These calculated values have been blurred a little, so none is exact.

Within approximate HSE06+SOC, the band offset VBM(first layer) − VBM(second layer) for the GaN/In0.125Al0.1875Ga0.6875N heterojunction, coherently strained to (10−10)-oriented GaN (remark: this method failed a lab check: barrier for holes) comes to about -0.03 eV.
System: AlP/In0.1875Al0.375Ga0.4375P on AlP(001); functional: approximate HSE06+SOC; band offset VBM(first layer) − VBM(second layer): about -0.48 eV.
The entry for Zn0.6875Cd0.3125S0.4375Se0.5625/Cd0.1875Mg0.8125S on GaAs(001) records the approximate HSE06+SOC band offset VBM(first layer) − VBM(second layer) as about 0.9 eV.
System: the In0.1875Ga0.8125Sb/InAs heterojunction, coherently strained to (110)-oriented GaSb; functional: approximate HSE06+SOC; band offset VBM(first layer) − VBM(second layer): 0.61 eV.
For the Si/Si0.46875Ge0.53125 heterojunction, coherently strained to (001)-oriented Si0.90625Ge0.09375, we find the approximate HSE06+SOC band offset VBM(first layer) − VBM(second layer) to be -0.5 eV.
Based on approximate HSE06+SOC, the band offset VBM(first layer) − VBM(second layer) for the Si0.5Ge0.5/Si0.15625Ge0.84375 heterojunction, coherently strained to (001)-oriented Si0.5Ge0.5 is estimated at about -0.46 eV.
When Hg0.5Zn0.5S0.4375Te0.5625/CdS0.1875Se0.8125 on CdS0.1875Se0.8125(110) is treated with approximate HSE06+SOC, the band offset VBM(first layer) − VBM(second layer) is 0.28 eV.
Property: band offset VBM(first layer) − VBM(second layer); system: GaAs0.9375P0.0625/In0.5Al0.5P on GaAs(001); approximate HSE06+SOC value: about 0.85 eV.
With the approximate HSE06+SOC functional, the band offset VBM(first layer) − VBM(second layer) for the Al0.75Ga0.25As0.3125Sb0.6875/InAs heterojunction, coherently strained to (001)-oriented InP works out to 0.16 eV.
The band offset VBM(first layer) − VBM(second layer) that approximate HSE06+SOC assigns to the InP/GaAs0.375Sb0.625 heterojunction, coherently strained to (001)-oriented InP is -1.00 eV.
The band offset VBM(first layer) − VBM(second layer) for Si0.6875Ge0.3125/Si0.25Ge0.75 on Si0.8125Ge0.1875(001), according to approximate HSE06+SOC, is about -0.2 eV.
